# A fitted model's guesses for possibly hypothetical materials (not simulated directly)

Crystal & Theory & Remark & eWF [eV] \\
\hline
SbTa on amorphous SiO2 & ML-DFT (r2SCAN) & a learned potential made the glass; this method failed a lab check & 4.55 \\
film of W$_3$Hf on HfO$_2$ & ML-DFT (r2SCAN) & a learned potential made the glass; this method failed a lab check & 3.67 \\